Surrogate-model predictions

| Formula | System | Theory | Binding energy Eb (Ba_Hf× + Cᵢ•••• -> (Ba_Hf-Cᵢ)••••, positive means attraction) [eV] |
|---|---|---|---|
| monoclinic hafnium oxide | carbon-barium pair (Cᵢ–Ba_Hf) | ML-DFT-HSE06 | 0.68 |